Provenance: each value below was estimated by a machine-learned model emulating the named method, and none was calculated or measured. Some random noise has been added.

We report the ML-predicted r²SCAN segregation energy (minimum dopant energy over interface sites minus its energy within the semiconductor) for Co at an interstitial site at the interface of Cu (fcc) on Ge(110) (remark: an idealized interface) as -1.5 eV.
For an interface between Sr (fcc) and Si(110) containing an interstitial Cr atom (remark: an idealized interface), the ML-predicted r²SCAN minimum segregation energy (interface minus semiconductor interior, at the most favourable site) is -1.3 eV.
For Ni at an interstitial site at the plane of contact between Pd and Si(110) (remark: an idealized interface), the interfacial segregation energy (energy at the preferred interface site, taking the semiconductor interior as zero) at the ML-predicted r²SCAN level of theory is -1.5 eV.
For AgMg(110) on IrO<sub>2</sub>(100) (rutile structure) with a sheet density of 5.9e14 H atoms per cm² trapped beneath the film (remark: not checked against measurements), the work of adhesion (energy per area to part the interface into relaxed surfaces, leaving the impurity where the energy is lower) at the ML-predicted r²SCAN level of theory is 2.7 J m⁻².
Within ML-predicted HSE06, the binding energy (positive if they attract) (between neutral defects) for the Pt_i-Pt_i associate in Ge comes to about 1.05 eV.
Note on a film of Ag(001) on VC(001) (rock salt structure) with 11.7 atoms of B per square nanometre at the interface (remark: this method has passed no lab check, and failed one on pairs that react): relaxed separation energy per unit area with ML-predicted r2SCAN+rVV10 is 2.1 J m⁻².
This section concerns a film of Ni(001) on SrO(001) (rock salt structure) with Cl impurities at 5.7e14 cm⁻² at the interface (remark: this method failed a lab check: a work of adhesion's change between two substrates), whose relaxed work of separation (impurity left on the energetically preferred surface) in ML-predicted r2SCAN+rVV10 is 0.7 J m⁻².
The ML-predicted HSE06 prediction for the binding energy (positive if they attract) (between neutral defects) of Ag on Ge's site next to Bi on O's site in alpha-quartz GeO2 (P3121) is 5.1 eV.
For reference, the ML-predicted r²SCAN best-site segregation energy for Pd at an interstitial site at an interface site in the Mo/Si(111) stack (remark: an idealized interface) is -1.8 eV.
Result for the Au-Zn pair (Auᵢ–Znᵢ) in zircon-type HfSiO₄, ML-predicted HSE06 level, pairing energy (energy cost of separating the pair) for neutral pair from neutral constituents: 1.73 eV.
With the ML-predicted HSE06 functional, the overall cluster binding energy (all species neutral, positive when more stable than the fully separated parts) for the vacancy-centred Bi3SeV cluster in diamond cubic Si (Fd-3m) works out to 7.8 eV.
For the binding energy of the complex (isolated defects minus complex) for neutral pair from neutral constituents of the bismuth-zinc pair (Bi_Si–Zn_Si) in zinc-blende SiGe (ordered alloy structure), ML-predicted HSE06 yields about 1.3 eV.
When a complex of one vacancy and one C and three Al on adjoining lattice sites in diamond cubic silicon is treated with ML-predicted HSE06, the total complex binding energy (summed formation energies of the neutral constituents minus that of the neutral cluster) is 3.6 eV.
The ML-predicted r²SCAN value of the dopant segregation energy (best interface site relative to the semiconductor interior, negative if the interface is preferred) for Te on a host lattice site at the Ge(001) face beneath a layer of a-HfO<sub>2</sub> (remark: an idealized interface; a learned potential made the glass) is -1.35 eV.
We report the ML-predicted r2SCAN+rVV10 relaxed separation work for the Sb(0001)-on-NiSi(011) (MnP structure) interface carrying 11.1 S atoms per square nanometre (remark: this method has passed no lab check, and failed one on pairs that react) as about 0.4 J m⁻².
Turning to the F interstitial at the buried interface of YGe-covered Si(111) (remark: an idealized interface), the ML-predicted r²SCAN segregation energy amounts to -2.00 eV.
The relaxed work of separation for the Mo(110)/Pd-terminated PdCoO<sub>2</sub>(0001) (delafossite structure) interface with 4.4 Zr atoms per square nanometre (remark: this method has passed no lab check, and failed one on pairs that react), according to ML-predicted r2SCAN+rVV10, is about 2.82 J m⁻².
